# Approximate values from a learned model for real and hypothetical materials (not simulated directly)

ML-HSE06 run on MnGe2Bi6O12 (P-1) finished: refractive index = 2.23
ML-r2SCAN run on SrGa2Si2O8 (P-3c1) finished: refractive index = 1.634
ML-HSE06 run on BiInTeO6 (P4_2/mcm) finished: refractive index = 2.14
ML-r2SCAN, of the electrons alone, at long wavelengths run on NaLiIn2O4 (P21) finished: refractive index = 1.93
ML-HSE06 run on CaPaAsO6 (P-1) finished: refractive index = 1.93
ML-r2SCAN run on BaNa2O2 (I4_1/amd) finished: refractive index = 1.85
ML-r2SCAN run on ScGa3C3 (P63/mmc) finished: refractive index = 3.39
ML-HSE06 run on Sr3Zn6Si4TeO20 (C2/m) finished: refractive index = 1.75